Crystal & Symmetry & Case & Theory & Remark & Result \\
\hline
Mg$_{2}$Co$_{5}$B$_{4}$ & No. 55 & - & ML-r2SCAN meta-GGA & - & ε$_{2}$^inter(5 eV) 8.7 \\
RhSn$_{4}$ & No. 152 & - & ML-r2SCAN meta-GGA & - & density ρ 8.23 g/cc \\
La$_{3}$FeGa$_{5}$ & No. 189 & - & ML-r2SCAN meta-GGA & - & ω$_{p}$,min 1.67 eV \\
Ra$_{2}$Si$_{3}$HgF$_{18}$ & No. 29 & - & ML-r²SCAN with spin–orbit coupling & - & conduction-band spin splitting Δ$_{c}$ 0.0 meV \\
RbZnBe$_{3}$F$_{9}$ & No. 188 & - & ML-r²SCAN shifted to the HSE06 gap & - & optical anisotropy Δn (589 nm) 0.0030 \\
ZnIn$_{5}$Ga$_{4}$ & No. 8 & - & ML-r2SCAN meta-GGA & - & ε$_{2}$^inter(1.5 eV) 45.1 \\
Li5BeN4 & P4/m & - & ML-r2SCAN meta-GGA & - & DOS(E$_{F}$) 0.209 per eV per atom \\
Sr$_{2}$Rh$_{4}$GeSb$_{3}$ & No. 115 & - & ML-r2SCAN meta-GGA & - & L* 75.4 \\
RhP2 & P21/c & Si on P's site, in the growth that favours it most & ML-r²SCAN with HSE06 band edges & further charges may be stable & E$_{f}$(q = -1, E$_{F}$ = E$_{VBM}$) 1.09 eV \\
Ba$_{2}$CaZr$_{3}$O$_{9}$ & No. 8 & - & ML-r²SCAN shifted to the HSE06 gap & - & V-number 35.4 \\
GaKF & No. 12 & - & ML-r²SCAN+rVV10 shifted to the HSE06 gap & - & limiting efficiency of a 0.5-micrometre-thick solar cell based on the direct absorption spectrum 10.2 % \\
CaGd$_{3}$SiB$_{5}$O$_{15}$ & No. 1 & - & ML-r2SCAN meta-GGA & - & Ranganathan–Ostoja-Starzewski anisotropy index 0.60 \\